Estimated by a model fitted to DFT

Task: estimate the ML-predicted r²SCAN+rVV10 result for Pm-3m NdCd(110) on Cc Cu2SnS3(010) (remark: this method failed a lab check: work of separation).
Answer: work of separation (WoS) 2.36 J/m²

Q: What does ML-predicted r²SCAN+rVV10 give for a cubic LaPb3(110)/orthorhombic Sc2Te3(001) junction (remark: this method failed a lab check: work of separation)?
A: The work of separation (WoS) is 0.93 J/m².

Task: estimate the ML-predicted r²SCAN+rVV10 result for P21/m MoTe2(001) on Pnma GeS(100) (remark: this method failed a lab check: work of separation).
Answer: work of separation (WoS) 0.33 J/m²

Q: What does ML-predicted r²SCAN+rVV10 give for a TiSi2(021) [Cmcm]/monoclinic Ni3Sn4(20-1) junction?
A: The work of separation (WoS) is 2.67 J/m².

Task: estimate the ML-predicted r²SCAN+rVV10 result for a hexagonal AuSn(10-11)/P-AuBr(001) junction (remark: this method failed a lab check: work of separation).
Answer: work of separation (WoS) 0.37 J/m²

Task: estimate the ML-predicted r²SCAN+rVV10 result for an orthorhombic Ir3Si4(100)/hexagonal InN(10-10) junction (remark: this method failed a lab check: work of separation).
Answer: work of separation (WoS) 3.46 J/m²

Q: What does ML-predicted r²SCAN+rVV10 give for a rhombohedral Ni3S2(10-11)/tetragonal Ca2ZnN2(001) junction (remark: this method failed a lab check: work of separation)?
A: The work of separation (WoS) is 0.99 J/m².

Q: What does ML-predicted r²SCAN+rVV10 give for a trigonal CuScS2(11-20)/h-YInO3(10-10) junction?
A: The work of separation (WoS) is 1.82 J/m².

Q: What does ML-predicted r²SCAN+rVV10 give for a monoclinic MgV2O6(001)/cubic GaAs(110) junction?
A: The work of separation (WoS) is 0.54 J/m².

Task: estimate the ML-predicted r²SCAN+rVV10 result for I4/mmm Bi2O2Se(112) on R-3m LaCuO2(11-20).
Answer: work of separation (WoS) 0.83 J/m²

Q: What does ML-predicted r²SCAN+rVV10 give for Fd-3m YNi2(111) on Pm-3m RuAl(111)?
A: The work of separation (WoS) is 4.19 J/m².

Task: estimate the ML-predicted r²SCAN+rVV10 result for Pa-3 PtP2(100) on Fm-3m NaCl(100).
Answer: work of separation (WoS) 0.34 J/m²

Q: What does ML-predicted r²SCAN+rVV10 give for a C49 ZrSi2(010)/α-B6O(10-11) junction (remark: this method failed a lab check: work of separation)?
A: The work of separation (WoS) is 3.52 J/m².

Q: What does ML-predicted r²SCAN+rVV10 give for P4/mmm Sr2Nb5O9(001) on Fm-3m K2Te(110) (remark: this method failed a lab check: work of separation)?
A: The work of separation (WoS) is 0.65 J/m².

Task: estimate the ML-predicted r²SCAN+rVV10 result for Ce(001) on top of rutile-type SiO2(110) (remark: this method failed a lab check: a work of adhesion's change between two substrates).
Answer: interfacial cleavage energy 1.89 J/m²

Task: estimate the ML-predicted r²SCAN+rVV10 result for a tetragonal TiAl3(001)/cubic Nb3Pt(100) junction.
Answer: work of separation (WoS) 4.41 J/m²